ML estimates for known or invented materials (not first-principles results):

[ML-r2SCAN + spin-orbit coupling] NaPaOSe2 (P21/m): r2SCAN+SOC band gap = 1.53 eV
[ML-r2SCAN + spin-orbit coupling] RbNa2AlH6 (R3, #146): r2SCAN+SOC band gap = 3.50 eV
[ML-r2SCAN + spin-orbit coupling] Cd2ReO5 (P-1, #2): r2SCAN+SOC band gap = 0.63 eV
[ML-r2SCAN + spin-orbit coupling] CaPdBr6 (P-31c, #163): r2SCAN+SOC band gap = 1.13 eV
[ML-r2SCAN + spin-orbit coupling] TaTeBr9 (P2_1/m, #11): r2SCAN+SOC band gap = 2.14 eV
[ML-r2SCAN + spin-orbit coupling] C5H8N2O2 (Pm, #6): r2SCAN+SOC band gap = 4.14 eV
[ML-r2SCAN + spin-orbit coupling] Mg3Fe2H14 (P-4, #81): r2SCAN+SOC band gap = 2.76 eV
[ML-r2SCAN + spin-orbit coupling] RbPt3RhF16 (P4/mmm, #123): r2SCAN+SOC band gap = 1.00 eV